ML estimates for possibly hypothetical materials (not first-principles results)

Crystal  Space group  System  Method  Remark  Result
amorphous Ni41Lu32Si27 oxide  -  -  ML-r2SCAN+rVV10  a learned potential made the glass  Young's modulus 97 GPa
amorphous Ge12P54Te34  -  -  ML-r2SCAN with HSE06's shift  a learned potential made the glass; this method failed a lab check  predicted Tauc bandgap E_g 0.6 eV
ScCuZr2N4  Cmcm  vacancy on the nitrogen sublattice  ML-HSE  further charges may be stable  (+/0) donor level above the valence band 1.0 eV
HgY2S4  Pnma  -  ML-r²SCAN  without LO-TO splitting  highest Γ-point phonon frequency 359 cm⁻¹
FrAu3S2  P-3m1  -  ML-r²SCAN  -  ε_inf 5.3
Li2Ta6CdTe2O21  R-3m  -  ML-r²SCAN  -  effective mass (holes) 3 m₀
TiSe (10-10) on a ZrS (001) substrate  -  -  ML-r2SCAN+rVV10  this method failed a lab check  work of interfacial separation 0.7 J/m^2
NiAl (110)–La-terminated La2SiO5 (010) interface  -  -  ML-r2SCAN+rVV10  this method failed a lab check  work of separation (WoS) 1.0 J/m^2
β-wolfram  -  single cobalt impurity atom  ML-r²SCAN  -  heat of solution with respect to the pure elemental solute 0.8 eV
Ba0.5Pb0.5Hf0.25Sn0.75O3/NaSbO3 heterojunction, strained to Ba0.5Pb0.5Hf0.75Ge0.25O3 (001)  -  -  an ML model of a dielectric-dependent hybrid + SOC  this method failed a lab check  valence band lineup (Ba0.5Pb0.5Hf0.25Sn0.75O3 measured from NaSbO3) 0.6 eV
CoSn2 (110)/InSe (0001) (P-6m2)  -  -  ML-r2SCAN+rVV10 with HSE06 band edges  this method failed a lab check  E_c − E_F at the interface -0.1 eV
Ba3TiS5  I4/mcm  F on S's site, in the growth that favours it most  ML-r2SCAN+rVV10 with HSE06 band edges  further charges may be stable  defect formation energy at mid-gap 0.0 eV